Estimates for ideal, clean interfaces

| crystal | functional | remark | work of separation [J/m²] |
|---|---|---|---|
| Pnma TiSi(210) on P63/mcm Ti5Si3(10-10) | surrogate r2SCAN+rVV10 | - | 3.35 |
| HoMg(110)/AgScO2(01-12) junction | surrogate r2SCAN+rVV10 | this method failed a lab check: work of separation | 2.9 |
| TiSe2(0001)/AgInSe2(110) junction | surrogate r2SCAN+rVV10 | this method failed a lab check: work of separation | 0.23 |
| monoclinic MoTe2(001)/TiO2(100) [P42/mnm] junction | surrogate r2SCAN+rVV10 | this method failed a lab check: work of separation | 0.25 |
| R-3m Pt3Te4(0001) on R-3m RbDyO2(10-11) | surrogate r2SCAN+rVV10 | this method failed a lab check: work of separation | 0.35 |
| P4/nmm LiOH(001) on I-42d MgGeP2(001) | surrogate r2SCAN+rVV10 | - | 0.19 |
| Cd(0001)/V3B4(001) junction | surrogate r2SCAN+rVV10 | - | 2.39 |
| BaO(100)/BaZrO3(100) junction | surrogate r2SCAN+rVV10 | - | 1.09 |
| R-3m Sb(0001) on P42/nmc ZrO2(100) | surrogate r2SCAN+rVV10 | this method failed a lab check: work of separation | 0.5 |
| Rh(100)/zinc-blende BN(110) junction | surrogate r2SCAN+rVV10 | this method failed a lab check: work of separation | 2.34 |
| Li(110) on TaC(001) (rock salt structure) | surrogate r2SCAN+rVV10 | this method has passed no lab check, and failed one on pairs that react | 1.79 |
| Y(0001)/Ru-terminated RuSi(111) interface | surrogate r2SCAN+rVV10 | this method has passed no lab check, and failed one on pairs that react | 3.92 |
| WC(11-20)/LaSb5O12(10-14) junction | surrogate r2SCAN+rVV10 | this method failed a lab check: work of separation | 2.35 |
| Al(111)/YbHg(110) junction | surrogate r2SCAN+rVV10 | - | 1.88 |
| Pm-3m NbIr3(111) on P63/mmc CuS(0001) | surrogate r2SCAN+rVV10 | - | 2.51 |
| Zr5Ge3(10-10)/Si(111) junction | surrogate r2SCAN+rVV10 | this method failed a lab check: work of separation | 3.46 |